Estimates, from a fitted model

# ML-estimated H_V [GPa]; ML-estimated room-temperature thermal conductivity [W/m·K]; ML-estimated incompressibility [GPa]
Sb0.08PAs0.92 = 3.22 4.8 31.4
Ti0.21Nb0.79C = 28.6 45 289
Zr0.21V0.79N = 14.8 16 256
Zr4Nb3 = 2.43 11 112
BeSe2 = 4.02 4.8 75
Ni3Rh = 1.23 90 201
Co5SiB2 = 11.6 16 225
Pd4AsTe4 (C2/m, monoclinic) = 2.64 10 71
Zr2MnAl = 7.0 12 114
Ta0.96Re0.04 = 2.31 35 208
AlNiMnB2 = 9.6 12 167
ScRh3B0.89C0.11 = 9.8 20 209
Y0.99La0.01 = 0.400 13 41.0
Ta4AlB3 = 20.0 37 259
CeFe2Si2 = 7.9 6.4 115
Nb5GaN2 = 10.0 16 238
Cs5Te3 (I4/mcm, tetragonal) = 0.56 0.65 12.5
CsDyO2 = 4.43 2.0 86
LiBrO3 = 2.56 1.4 30.4
Pb0.98Cr0.07Nb1.93Ti0.02V0.01O6 = 4.39 1.5 112
BaN = 2.40 1.8 32.2
Er2Hf0.5Sn1.5O7 = 12.5 1.8 188
RbBiP2S6 = 1.60 0.78 22.3
CeSn (P6_3/mmc, hexagonal) = 2.20 3.6 56
Nb2Ni = 8.5 13 203
Ti0.7La0.3C (Fm-3m, cubic) = 19.6 15 173
Pt2.519Ir0.012Fe0.48Ni0.962Cu0.027 = 2.99 32 238
Fe6SiO11 = 9.0 5.5 185
Tl3AsTe3 = 0.58 0.37 18.0
GaSmSe = 3.02 8 66
In4Te3P = 2.08 2.5 40.2